Rough figures, taken from calculations and perturbed at random

m-HfO2, first-neighbour pair formed by Nb occupying one Hf site and a vacancy on the Hf sublattice by approximate HSE06 (remark: the host may rearrange around Nb_Hf–v_Hf(+1); Nb_Hf–v_Hf can rearrange into a lower defect; v_Hf(+1) can rearrange into a lower defect; the host may rearrange around v_Hf(+1); a lower state of v_Hf(+1) may be missing) → equilibrium binding energy at the host's own trapped hole's level -0.6 eV
wurtzite AlN, Hf_Al-Ti_Al complex by approximate HSE06 → CBM-referenced depth of ε(+1/0) 1.87 eV
wurtzite GaN [P63mc], Mg substituting for Ga and one As atom in place of a host N atom side by side by approximate HSE06 (remark: As_N–Mg_Ga can rearrange into a lower defect) → pair binding energy for a Fermi level at mid-gap -0.17 eV
corundum (Al2O3), C on O's site next to Hf on Al's site by approximate HSE06 → location of ε(+3/+2) above the valence band edge 2.72 eV
4H-SiC, titanium replacing a silicon atom beside silicon replacing a carbon atom by approximate HSE06 → binding energy (positive if they attract) (Fermi level at the valence band's top) 1.39 eV